# Predictions of a model fitted to DFT

With ML-HSE, we obtain for GdNaO6Si2 (C2/c) a high-frequency dielectric constant of 2.76.

With ML-r2SCAN+rVV10, we obtain for melt-quenched amorphous Sn21.7Hf6.3Te5.3O66.7 (remark: a learned potential made the glass) an E_form of -2.05 eV/atom.

Calculations on B6C3ScU2 (P6/mmm) with ML-r²SCAN yield a plasma energy ħω_p of 2.15 eV.

Calculations on a neutral Zr monovacancy in AlN2Zr (P4/mmm) (Zr-rich) with ML-r²SCAN yield an E_form of 0.94 eV.

With ML-r2SCAN+U+rVV10, we obtain for Cu2Mn9O28Tl6 (C2/m) an E_form of -1.41 eV/atom.

With ML-r²SCAN, we obtain for BiMgScSe4 (P2/m) a static k value of 32.3.

With ML-HSE, we obtain for Rb4Ce3YS8 (R-3m) a high-frequency dielectric constant of 4.07.

With ML-DD-RSH-CAM, we obtain for F vacancy in Cs2K3CuPb2F17 (Cmcm) (remark: further charges may be stable) a (0/-1) defect level above the top of the valence band of 5.42 eV.